Rough figures, taken from calculations and perturbed at random

{"compound": "θ-Al2O3", "system": "complex of a Ga atom occupying an Al site and Ga at an Al site", "method": "approximate HSE06", "neutral binding energy [eV]": -0.19}
{"compound": "wurtzite AlN", "system": "B on Al's site next to Sc on Al's site", "method": "approximate HSE06", "binding energy (positive if they attract) (Fermi level at the conduction band's bottom) [eV]": 0.46}
{"compound": "bixbyite In2O3", "space_group": "Ia-3", "system": "Zr on the In site beside N substituting for O", "method": "approximate HSE06", "binding energy (positive if they attract) (between neutral defects) [eV]": 1.01}
{"compound": "monoclinic HfO2", "system": "substitutional Zr on the Hf site as a nearest neighbour of the Al_Hf substitutional defect", "method": "approximate HSE06", "neutral binding energy [eV]": -0.06}
{"compound": "β-Ga2O3", "space_group": "C2/m", "system": "Al on the Ga site next to a Li interstitial", "method": "approximate HSE06", "binding energy for E_F pinned at the conduction band's bottom [eV]": 0.37}
{"compound": "alpha-GaN", "system": "substitutional Sn on the Ga site adjacent to the Mg-on-Ga substitution", "method": "approximate HSE06", "reaction energy gain for Mg_Ga(-1) + Sn_Ga(+1) → Mg_Ga–Sn_Ga(0) [eV]": 0.77}
{"compound": "Hf0.5Zr0.5O2 in hafnia's polar orthorhombic form, with Hf and Zr in alternate (001) planes", "system": "substitutional Mg on the Hf site with the O vacancy as its nearest neighbour", "method": "approximate HSE06", "remark": "the host may rearrange around Mg_Hf(0)", "neutral complex dissociation energy [eV]": 6.79}
{"compound": "diamond (C)", "system": "O_C-O_C pair", "method": "approximate HSE06", "binding energy of the complex formed via O_C(0) + O_C(0) → O_C–O_C(0) [eV]": 4.95}
{"compound": "zinc-blende GaAs", "system": "substitutional In on the Ga site directly beside a single Ga atom replacing As", "method": "approximate HSE06", "neutral binding energy [eV]": 0.1}
{"compound": "low quartz (SiO2)", "system": "Ge on the Si sublattice directly beside a single O vacancy", "method": "approximate HSE06", "binding energy of the -1 complex [eV]": 1.41}
{"compound": "Si-I", "system": "Se occupying one Si site adjacent to substitutional Sb on the Si site", "method": "approximate HSE06", "reaction energy gain for Sb_Si(+1) + Se_Si(0) → Sb_Si–Se_Si(+1) [eV]": 0.66}